ML estimates.

## CuInTm [#189]
ML-r2SCAN results
lowest plasmon: 13.1 eV

## Ag4BaCu2Rh [#166]
ML-r2SCAN results
lowest plasmon: 7.3 eV

## NbTa4W4 [#139]
ML-r2SCAN results
lowest plasmon: 21.3 eV

## InPt5Sr6 [#65]
ML-r2SCAN results
lowest plasmon: 9.3 eV

## NbRh2Sn [#139]
ML-r2SCAN results
lowest plasmon: 15.5 eV

## MgSc3Ir13Pt39 [C2/m]
ML-r2SCAN results
lowest plasmon: 22.4 eV

## Bi6PdRh [#123]
ML-r2SCAN results
lowest plasmon: 14.2 eV

## AlCo6Ta6 [#166]
ML-r2SCAN results
lowest plasmon: 21.1 eV

## Co4NiPt5 [P4/mmm]
ML-r2SCAN results
lowest plasmon: 22.8 eV

## Ga3Mg4Rh2 [#8]
ML-r2SCAN results
lowest plasmon: 14.7 eV

## CuFe2Ti [#121]
ML-r2SCAN results
lowest plasmon: 13.9 eV

## BiC2Hf4In [#187]
ML-r2SCAN results
lowest plasmon: 17.1 eV

## InScYZn [#216]
ML-r2SCAN results
lowest plasmon: 12.7 eV

## Ca2Cu5Pd12 [#166]
ML-r2SCAN results
lowest plasmon: 7.4 eV

## FeZnPdAl [F-43m]
ML-r2SCAN results
lowest plasmon: 16.5 eV

## Al2AsFeV5Y [#160]
ML-r2SCAN results
lowest plasmon: 17.4 eV